| Crystal | Theory | ΔG_seg (bulk → GB) [eV] |
|---|---|---|
| P solute in Ti at 500 K | ML-DFT-r2SCAN | -0.68 |
| Br solute in Rh at 550 K | ML-DFT-r2SCAN | -1.42 |
| Nb solute in Al at 550 K | ML-DFT-r2SCAN | -0.38 |
| Hg in Ni at 450 K | ML-DFT-r2SCAN | -0.82 |
| Sb in Ir at 600 K | ML-DFT-r2SCAN | -1.05 |
| Y solute in Ni at 500 K | ML-DFT-r2SCAN | -1.70 |
| F solute in Au at 400 K | ML-DFT-r2SCAN | -0.50 |
| Li in Al at 550 K | ML-DFT-r2SCAN | -0.22 |